To the reader: each result here is what a machine-learned model estimates the named functional would give, not a calculation or measurement. Some random noise has been added.

If you need the relaxed film-substrate work of separation for an interface holding 5.2e14 Zr atoms per square centimetre between Ru(0001) and rutile-type TiO2(110) (remark: not checked against measurements), surrogate r2SCAN gives 2.4 J/m2.
Within the surrogate r2SCAN approximation, the relaxed work of adhesion for the CuPd(110)/PdCoO2(01-12) (delafossite structure) boundary decorated with F at a dose of 7.7e14 cm^-2 (remark: not checked against measurements) takes the value about 1.19 J/m².
Question: For an overlayer of Ce(001) on Zr-ended aluminium diboride-type ZrB2(0001) with 1/2 ML of Mn at the buried interface (remark: not checked against measurements), what is the film-substrate work of separation (including relaxation, with the impurity remaining on the surface where it is more stable) in surrogate r2SCAN? Answer: 2.8 J/m2.
The surrogate r2SCAN number for the impurity-modified work of separation of the interface between Co(0001) and ζ-Fe2N-type Mo2C(101) containing 13.0 atoms/nm² of N (remark: not checked against measurements) is 2.9 J/m2.
With exchange and correlation described by surrogate r2SCAN+rVV10, the impurity-modified work of separation for the Ta(110)/rhombohedral trifluoride-type AlF3(10-10) junction incorporating P at a dose of 5.0e14 cm^-2 (remark: this method failed a lab check: a work of adhesion's change between two substrates) is 0.49 J/m2.
If surrogate r2SCAN+rVV10 is used for a layer of Ru(0001) on a substrate of zircon-type YVO4(110) with 12.7 Mn atoms per square nanometre sandwiched between them (remark: this method failed a lab check: a work of adhesion's change between two substrates), the resulting relaxed work of adhesion is about 2.3 J/m².
For Rh(111) on OsO2(101) (rutile structure) with an amount of Mn equivalent to 0.53 ML between them (remark: this method has passed no lab check, and failed one on pairs that react), the relaxed separation work (lower of the values for leaving the impurity on the film or on the substrate) at the surrogate r2SCAN+rVV10 level of theory is 4.06 J/m2.
[surrogate r2SCAN] The work of adhesion (energy per area to part the interface into relaxed surfaces, leaving the impurity where the energy is lower) for Pt(111) on Ga-ended 211 MAX-type Ti2GaC(0001) with C at an areal density of 12.3 nm^-2 between them (remark: not checked against measurements) is 1.5 J/m2.
In surrogate r2SCAN, the separation energy per unit area (after relaxation, impurity kept on the side that minimizes the energy) associated with Ru(0001) deposited over O impurities at 1.2e15 cm⁻² on BaO-ended cubic perovskite-type BaSnO3(001) (remark: not checked against measurements) is about 0.01 J/m².
For TiN(001) bonded to Hf-ended SrHfO3(101) (orthorhombic perovskite structure) with N at a coverage of 0.44 ML in between (remark: not checked against measurements), the relaxed interfacial work of separation at the surrogate r2SCAN level of theory is 0.1 J/m2.
Q: What is the surrogate r2SCAN separation energy per unit area (after relaxation, impurity kept on the side that minimizes the energy) for Ti-ended Ti2AlC(0001) (211 MAX structure) covered first with B at 10.3 atoms per nm² and then with TiN(001) (remark: not checked against measurements)? A: 2.18 J/m².
When an interface holding 9.6e14 B atoms per square centimetre between Bi(0001) and V-ended 211 MAX-type V2AlC(0001) (remark: this method has passed no lab check, and failed one on pairs that react) is treated with surrogate r2SCAN+rVV10, the impurity-modified work of separation is about 1.18 J/m2.
For In(101) bonded to rock salt-type HfN(001) with 6.2 atoms of Cl per square nanometre in between (remark: this method has passed no lab check, and failed one on pairs that react), the interfacial work of separation at the surrogate r2SCAN+rVV10 level of theory is 0.61 J/m2.
If surrogate r2SCAN+rVV10 is used for the Pt(111)/TiSi-ended Ti5Si3(0001) (Mn5Si3 structure) stack with 6.3 Cl atoms per square nanometre between the layers (remark: this method has passed no lab check, and failed one on pairs that react), the resulting work of adhesion (energy per area to part the interface into relaxed surfaces, leaving the impurity where the energy is lower) is 0.62 J/m².
Question: For anti-rutile-type Ti2N(101) coated with Ag(111), with 9.7 Cl atoms per square nanometre at the boundary (remark: this method has passed no lab check, and failed one on pairs that react), what is the relaxed work of separation (cost per unit area of detaching the film, with the impurity on the more favourable face) in surrogate r2SCAN+rVV10? Answer: about 0.6 J/m2.
The relaxed film-substrate work of separation obtained with surrogate r2SCAN+rVV10 for Sn(100) on Ga2O3(100) (β-gallia structure) with 0.50 ML of Zr trapped beneath the film (remark: this method failed a lab check: a work of adhesion's change between two substrates) is 1.1 J/m².
Within surrogate r2SCAN, the relaxed adhesion energy (work per area to split the interface, minimized over which surface keeps the impurity) for Mg(0001) on YF3(010) (β-YF3 structure) with N at 0.92 monolayer coverage trapped beneath the film (remark: not checked against measurements) comes to 0.91 J/m².
For Ru(0001)/rock salt-type ZrC(110) with 4.0e14 atoms/cm² of H between film and substrate (remark: this method has passed no lab check, and failed one on pairs that react), the work of separation (relaxed separated slabs minus the joined interface, per unit area, with the impurity on its preferred side) at the surrogate r2SCAN+rVV10 level of theory is about 3.9 J/m².
